Machine-learning estimates, not calculations

crystal, method, remark, work of separation W_sep [J/m2]
Pm-3n Nb3Sn(100) on Fd-3m LaPt2(100), surrogate r2SCAN+rVV10, -, 3.8
cubic ScNiSb(110) with a cubic LiCl(100) overlayer, surrogate r2SCAN+rVV10, -, 0.5
cubic Ge(111) with a tetragonal CdAs₂(100) overlayer, surrogate r2SCAN+rVV10, -, 1.2
R-3m Bi(0001) on I-42d CuGaS2(110), surrogate r2SCAN+rVV10, this method failed a lab check: work of separation, 0.4
Pm-3m LaMg(100) on I4/m Hf5Te4(100), surrogate r2SCAN+rVV10, -, 1.1
Pm-3m NdCd(100) on P63mc ZnO(11-20), surrogate r2SCAN+rVV10, this method failed a lab check: work of separation, 3.4
orthorhombic RuSb₂(110) with a L12 ScRh₃(110) overlayer, surrogate r2SCAN+rVV10, this method failed a lab check: work of separation, 3.1
Re(0001) deposited on TaN-terminated TaN(101̄1) (tungsten carbide structure), surrogate r2SCAN+rVV10, "this method has passed no lab check, and failed one on pairs that react", 4.1
Fm-3m ThSe(100) on Immm V3B4(001), surrogate r2SCAN+rVV10, -, 2.5
α-Al(100) with a hexagonal Sr(101̄0) overlayer, surrogate r2SCAN+rVV10, -, 1.5
cubic CsPbF₃(100) with a cubic MgSe(100) overlayer, surrogate r2SCAN+rVV10, -, 0.5
face-centered cubic Ni(100) with a hexagonal Nb₃S₄(101̄0) overlayer, surrogate r2SCAN+rVV10, -, 2.3
cubic BaF₂(110) with a tetragonal SnO₂(101) overlayer, surrogate r2SCAN+rVV10, -, 1
spinel MgSc₂S₄(100) with a pyrochlore Bi₂Ru₂O₇(100) overlayer, surrogate r2SCAN+rVV10, this method failed a lab check: work of separation, 1.1
P4/nmm BiOF(001) on F-43m AlP(110), surrogate r2SCAN+rVV10, -, 1.2
hexagonal Zr₅Si₃(101̄0) with an orthorhombic CoGe₂(201) overlayer, surrogate r2SCAN+rVV10, -, 3.5
cubic SrZrO₃(110) with a hexagonal Mg(0001) overlayer, surrogate r2SCAN+rVV10, this method failed a lab check: work of separation, 1.1
orthorhombic P₂O₅(100) with a tetragonal Nb₅Ge₃(110) overlayer, surrogate r2SCAN+rVV10, this method failed a lab check: work of separation, 0.9
cubic KCl(100) with a L12 ThRh₃(100) overlayer, surrogate r2SCAN+rVV10, this method failed a lab check: work of separation, 0.5
Pmc21 AlInN2(110) [wurtzite (10-10)] on P-3m1 La2O3(0001), surrogate r2SCAN+rVV10, -, 1.7
cubic LaZn(110) with an A15 Nb₃Au(100) overlayer, surrogate r2SCAN+rVV10, -, 2.8
cubic Mg₂Ge(110) with a half-Heusler YPtSb(100) overlayer, surrogate r2SCAN+rVV10, -, 1.5
cubic Ag₂O(100) with a tetragonal Nb₄N₅(001) overlayer, surrogate r2SCAN+rVV10, this method failed a lab check: work of separation, 3.3
Na(110) deposited on VC(001) (rock salt type), surrogate r2SCAN+rVV10, "this method has passed no lab check, and failed one on pairs that react", 1.1
cubic Ir(100) with a rhombohedral Ni₃Se₂(101̄1) overlayer, surrogate r2SCAN+rVV10, -, 3
Au(001) deposited on MgF₂(110) (rutile type), surrogate r2SCAN+rVV10, this method failed a lab check: a work of adhesion's change between two substrates, 0.5
hexagonal Nb₂AlC(101̄0) with a hexagonal Ru(0001) overlayer, surrogate r2SCAN+rVV10, -, 3.1
Cmcm SrSn(010) on Cmcm TiSi2(021), surrogate r2SCAN+rVV10, -, 1.2
cubic BaSe(100) with an α-V₃S(100) overlayer, surrogate r2SCAN+rVV10, this method failed a lab check: work of separation, 1.4
hexagonal MoTe₂(0001) with a trigonal MgO₂H₂(0001) overlayer, surrogate r2SCAN+rVV10, -, 0.2
orthorhombic RbO(001) with an orthorhombic Ag₂SeO₄(001) overlayer, surrogate r2SCAN+rVV10, -, 0.5
Im-3m Li(110) on Pm-3m ZrRu(100), surrogate r2SCAN+rVV10, -, 2.6